MgAlB$_4$ in #71 | ML-r2SCAN | predicted band gap: 0.00 eV
Mg$_2$Ga$_2$Al$_3$ in #65 | ML-r2SCAN | plasma frequency: 8.50 eV
interface of In$_{0.3125}$Ga$_{0.6875}$As$_{0.3125}$Sb$_{0.6875}$ with MgTe$_{0.375}$Se$_{0.625}$ on a (001) InAs substrate | ML-HSE06 with spin–orbit coupling (remark: this method failed a lab check) | hole barrier from the first layer into the second: 1.62 eV
Si$_{0.54}$Ca$_{0.26}$Zr$_{0.2}$O$_x$N$_y$ glass (N/(N+O) = 0.32) | ML-r²SCAN+rVV10 (remark: a learned potential made the glass) | formation energy: -2.60 eV/atom
Ni$_2$CoO$_4$ in #227 | ML-r²SCAN, quasi-harmonic to first order | mean linear thermal expansion at 300 K by r2SCAN: 5.8 10⁻⁶/K
TaNb10V2Ir10 in R3m | ML-r2SCAN | shear modulus: 115 GPa
SrAu$_5$Si$_2$Bi in #123 | ML-r2SCAN | bulk modulus: 89 GPa
ErGa$_3$ in contact with AlGaN$_2$(0001) | ML-r²SCAN with HSE06 band edges (remark: this method failed a lab check; 4f levels left out) | electron barrier: 1.49 eV
Y$_3$PtIn$_5$ in #123 | ML-PBEsol | shear modulus: 40.3 GPa
LiZnGaPt$_2$ in #62 | ML-r²SCAN+rVV10 | plasma frequency: 5.73 eV
Sr$_3$AgHBrF$_3$ in #59, interstitial silver | ML-HSE06 (remark: further charges may be stable) | transition level above valence band (+1/0): 1.02 eV
ZrTiAu (100) in #74 | ML-r2SCAN | surface energy: 1.96 J/m2
tetragonal Ba$_2$CaWO$_6$(110)/orthorhombic MgB$_4$(101) interface | ML-r²SCAN+rVV10 with HSE06 band edges | valence offset (film less substrate): -4.07 eV
cubic CaTe(100)/orthorhombic Bi$_2$MoO$_6$(100) interface | ML-r²SCAN+rVV10 with HSE06 band edges | valence offset (film less substrate): 2.67 eV
1L α-In$_2$Se$_3$ (tetrahedral In down) on a Ti$_3$C$_2$Cl$_2$ electrode | ML-r²SCAN+rVV10 with HSE06 band edges (remark: this method failed a lab check) | electron barrier: 0.59 eV
P63/mmc PtSn(10-10) on R-3c GaF3(11-20) | ML-r²SCAN+rVV10 with HSE06 band edges (remark: this method failed a lab check) | electron barrier: 0.79 eV
Ca3Sn4Hg2Se12 in Cm, at 300 K | ML-r²SCAN+rVV10 | isotopically pure lattice thermal conductivity: 0.49 W/(m K)
Si$_{0.57}$Y$_{0.33}$Ga$_{0.1}$O$_{1.785}$ glass | ML-r²SCAN with HSE06's shift (remark: a learned potential made the glass; this method failed a lab check) | predicted Tauc gap: 6.13 eV
I4/mcm CuAl2(110) on F-43m ZnS(110) | ML-r²SCAN+rVV10 with HSE06 band edges (remark: this method failed a lab check) | electron barrier: 1.32 eV
amorphous SiO$_2$/HfO$_2$ with a mixed-oxide dipole layer (50% Tm, 50% Na) | ML-r2SCAN (remark: a learned potential made the glass; this method failed a lab check; the HfO2 is largely crystalline) | threshold shift: -1.032 V
CsHPtS$_3$ in #157 | ML-r²SCAN and r²SCAN+rVV10 | static permittivity: 7.7
IrGa in contact with AlGaN$_2$(10$\bar{1}$0) | ML-r2SCAN | interface energy: 1.47 J/m²
Sc$_3$Ni$_{20}$Si$_6$ in #225, paired Ni-on-Sc and Sc-on-Ni antisites, charge: 0 | ML-r2SCAN | energy to exchange two nearby atoms: 1.62 eV
InCuF$_5$ in #14 | ML-HSE06 | predicted band gap: 4.75 eV